Values estimated by a neural network (not first-principles results):

At the ML-r2SCAN meta-GGA level, a neutral indium vacancy in In4As2Se3 [P21] (In-rich growth conditions) shows a formation enthalpy of 3.23 eV.

At the ML-r2SCAN+rVV10 level, the (102) surface of AgHg2GaSe4 [I-42m] shows an ionization potential of 5.68 eV.

According to ML-HSE06 hybrid DFT, Se2O [P1] has an optical permittivity ε_opt of 5.04.

At the ML-r2SCAN meta-GGA level, CaTaF7(0 1 0) [P21/m] (from the bulk band edges) shows an ionization potential of 10.16 eV.